Values estimated by a neural network for materials that may not exist.

We ran ML-r2SCAN with HSE06 band edges on VPd₂/GaP(100) (remark: this method failed a lab check) and found that its Schottky barrier to the conduction band is 1.2 eV.
We ran ML-r2SCAN+rVV10 on the (100) surface plane of orthorhombic K₂Cu₂O₃ (Pnma) and found that its IP is 2.5 eV.
We ran ML-RPBE on the (0001) surface of Er3Mn2Ir7 (R-3m) and found that its ΔE_H (RPBE) is -0.6 eV.
We ran ML-DFT-HSE06 on rhombohedral MgTi₄Ge₃O₁₂ (R3̄) and found that its static dielectric constant κ is 20.
We ran ML-DFT-r2SCAN on glassy Si₀.₆Al₀.₄O₁.₃₁N₀.₃₃ (remark: a learned potential made the glass) and found that its ΔE_form is -2.5 eV/atom.
When glassy La₂O₃-HfO₂-ZrO₂ (18.6 mol% HfO₂ and 11.9 mol% ZrO₂, balance La₂O₃) is calculated with ML-r2SCAN with HSE06's shift (remark: a learned potential made the glass; this method failed a lab check), the predicted Tauc optical gap is 5.0 eV.
When the Ga–Hg antisite pair in tetragonal HgGa₂Te₄ (I4̄) (charge: 0) is calculated with ML-r2SCAN+rVV10, the site-exchange energy for two neighboring atoms is 0.3 eV.
We ran ML-DFT-r2SCAN on the (102̄) surface plane of monoclinic InTa₃O₉ (P2₁) (from the bulk band edges) and found that its IP is 8.1 eV.
We ran ML-r2SCAN+rVV10 on NaBa2AcSe4 (P2/m) and found that its heat of formation is -2.2 eV/atom.
When Pnma LaInO₃(100) covered by P2/c ScTaO₄(110) is calculated with ML-r2SCAN+rVV10 with HSE06 band edges, the valence band offset (ScTaO₄ relative to LaInO₃) is -0.5 eV.
When tetragonal AgCNH₂O₂ (I4̄2d) is calculated with ML-DFT-r2SCAN, the electronic dielectric constant is 3.1.
When cubic PrPtSb (F4̄3m) is calculated with ML-optB86b-vdW, the heat of formation is -1.1 eV/atom.
When ScGa2 on AlGaSb2(001) is calculated with ML-DFT-r2SCAN, the energy per unit interface area is 0.6 J/m^2.
We ran ML-DFT-r2SCAN on orthorhombic CaCrBi₂Pd₇ (Cmmm) and found that its heat of formation is -0.3 eV/atom.
We ran ML-r2SCAN+rVV10 on amorphous N52H23B12Si13 at 2.367 g/cm³ (remark: a learned potential made the glass) and found that its elastic modulus is 154 GPa.
When rhombohedral GaCoH₂O₄ (R3c) is calculated with ML-DFT-HSE06, the predicted VBM–CBM gap is 4.4 eV.